Surrogate-model predictions

## P6_3/mmc Cd(0001)/P-4m2 InGaSb2(100) [zincblende (110)] interface
ML-predicted r2SCAN+rVV10 results
remark: this method failed a lab check: work of separation
work of separation (WoS): 0.68 J/m²

## Pm-3m NbRh3(100)/P6_3/mmc MoS2(0001) interface
ML-predicted r2SCAN+rVV10 results
remark: this method failed a lab check: work of separation
work of separation (WoS): 1.87 J/m²

## I4/mcm Pt3Ge(112)/Pnma Sn2S3(101) interface
ML-predicted r2SCAN+rVV10 results
remark: this method failed a lab check: work of separation
work of separation (WoS): 1.21 J/m²

## P4/nmm ZrSiSe(001)/Fm-3m HfN(100) interface
ML-predicted r2SCAN+rVV10 results
work of separation (WoS): 1.36 J/m²

## Li(110) deposited on NiSi2(110) (fluorite type)
ML-predicted r2SCAN+rVV10 results
remark: this method has passed no lab check, and failed one on pairs that react
interfacial cleavage energy: 2.03 J/m²

## I-4 ZnAl2Se4(100) on I4/mcm BaTe2(101)
ML-predicted r2SCAN+rVV10 results
work of separation (WoS): 0.4 J/m²

## P6_3/m Sr3GaN3(0001)/Fm-3m CaF2(111) interface
ML-predicted r2SCAN+rVV10 results
work of separation (WoS): 0.65 J/m²

## R32 Ni3S2(10-11)/Pnma PtSi(100) interface
ML-predicted r2SCAN+rVV10 results
work of separation (WoS): 1.63 J/m²

## Ibam Ti6Ge5(110)/I-42d CuBSe2(103) interface
ML-predicted r2SCAN+rVV10 results
remark: this method failed a lab check: work of separation
work of separation (WoS): 2.07 J/m²

## I4/mmm Sr4P2O(001)/P-3m1 MgBr2(0001) interface
ML-predicted r2SCAN+rVV10 results
work of separation (WoS): 0.27 J/m²

## Fd-3m YRh2(110)/Pnma YAlO3(001) interface
ML-predicted r2SCAN+rVV10 results
remark: this method failed a lab check: work of separation
work of separation (WoS): 1.85 J/m²

## P4/mmm BaNb4O6(001)/P6_222 NbGe2(10-10) interface
ML-predicted r2SCAN+rVV10 results
work of separation (WoS): 1.72 J/m²